Learned estimates of DFT results for known or invented materials

| Formula | Space group | System | Functional | Result |
|---|---|---|---|---|
| C3H3NaSnO6 | P-3 | - | ML-r2SCAN+U+rVV10 and HSE06 | electronic polarisability 13.6 Å³ per formula unit |
| monoclinic CF₅O₃ScSr₂ | P2₁/c, monoclinic | - | ML-DFT-r2SCAN | elastic constant (C12) 48 GPa |
| orthorhombic Mg₄Sn₄Sr₃ | Immm, orthorhombic | - | ML-DFT-r2SCAN | cohesive energy 2.87 eV/atom |
| CaNa2V4O12 | C2/m | - | ML-DFT-r2SCAN | total infrared intensity 15961 km/mol |
| triclinic BBiCo₂O₁₀V₂ | P1̄, triclinic | at 300 K | ML-r2SCAN+U | median lifetime (heat carriers) 11.4 ps |
| rhombohedral HgIr₂MgS₅ | R3̄c, rhombohedral | - | ML-r2SCAN+rVV10 and r2SCAN | strongest infrared line 317 cm-1 |
| hexagonal GaMg₃Rh₂Y₃ | P6̄2m, hexagonal | - | ML-DFT-r2SCAN | elastic constant (C44) 39.7 GPa |
| CsC8Bi3 | P21/m | - | ML-r2SCAN+rVV10 | lowest plasma frequency 0.63 eV |
| orthorhombic CaMn₂O₂₄Sr₇Ti₆ | Amm2, orthorhombic | - | ML-r2SCAN+U shifted to the HSE06 gap | birefringence at 589 nm 0.028 |
| Hf4AuGaN2 | P-6m2 | - | ML-DFT-r2SCAN | reflectance (650 nm) 55.6 % |
| MgZnCu2F8 | P-1 | - | ML-r2SCAN+U | lead of parallel spins over the best other order -3 meV per magnetic atom |
| LuSCl | Pmmn | - | ML-r2SCAN+rVV10 | hydrostatic bulk modulus 21 GPa |